Learned estimates of DFT results for known or invented materials (not first-principles results)

Within ML-r2SCAN meta-GGA, Th3MnSi5 in P42/n is found to have a B0 of 103 GPa.
Within ML-r2SCAN meta-GGA, Mg(NH2)F in Pmm2 is found to have a B0 of 48.8 GPa.
Within ML-r2SCAN meta-GGA, Pd3Sb2 in Cmcm is found to have a B0 of 130 GPa.
Within ML-r2SCAN meta-GGA, MgAl10O16 in P2/m is found to have a B0 of 207 GPa.